# A fitted model's guesses for real and hypothetical materials (not calculations)

ML-r²SCAN+rVV10 run on Pm-3m Ti3AlC(100) on Pmn21 WS2(001) (remark: this method failed a lab check) finished: work of separation = 1.43 J/m²
ML-r²SCAN+rVV10 run on bilayer ZnPSe3 (remark: this method failed a lab check) finished: work of separation = 0.260 J/m²
ML-r²SCAN+rVV10 with HSE06 band edges run on Fm-3m Ag(111) on R-3m CuAlO2(01-12) (remark: this method failed a lab check) finished: electron barrier = 1.44 eV
an ML model of the study of a defect (r²SCAN+rVV10, against HSE06's band edges) run on Bi4As2Se3 [P-3m1], Sn_{Bi} defect (remark: further charges may be stable) finished: defect's formation energy in mid-gap, under the growth that favours it = 0.35 eV
ML-PBEsol+SOC run on BaAg2 [P6/mmm] finished: resistivity at 300 K = 15.1 μΩ cm
ML-DFT-r2SCAN run on SrIn2Te2Se2 [C2] finished: electronic permittivity by r2SCAN = 6.95
ML-r²SCAN on a learned potential's paths run on Mg2Rh5GeSi2 [Pn-3], Rh_{i} diffusion, path: the easiest finished: migration barrier = 0.51 eV
ML-r²SCAN+rVV10 with HSE06 band edges run on ML MoSSe (S side down)/Mo(100) interface (remark: this method failed a lab check) finished: electron barrier = 0.71 eV
an ML model of a dielectric-dependent hybrid+SOC run on Sr0.5Pb0.5HfO3–AgTaO3 heterointerface, pseudomorphic on La0.5Y0.5ScO3(001) (remark: this method failed a lab check) finished: electron barrier from the first layer into the second = -1.09 eV
ML-r²SCAN+rVV10 run on ML antimonene/VTe2 interface finished: unrelaxed work of separation = 0.24 J/m²
ML-DFT-r2SCAN run on Ba4AcNb2BiO12 [C2/m] finished: hole mass = 0.89 m_e
ML-DFT-r2SCAN run on a-SiO2/a-HfO2 heterostructure with a ternary oxide interlayer of 75 cation% P and 25 cation% Pb (remark: a learned potential made the glass; this method failed a lab check; the HfO2 is largely crystalline) finished: threshold shift = -0.700 V
ML-DFT-r2SCAN run on Ba2TaAlAsN3 [P-1] finished: static permittivity = 14.8
ML-DFT-r2SCAN run on GeN2O4 [Pmna] finished: static permittivity = 9.2
ML-DFT-r2SCAN run on FeSr/SiO2 interface (remark: a learned potential made the glass) finished: unrelaxed work of separation = 2.39 J/m²
ML-DFT-r2SCAN run on SmInWO6 [P222_1] (remark: without LO-TO splitting) finished: top optical phonon = 846 cm⁻¹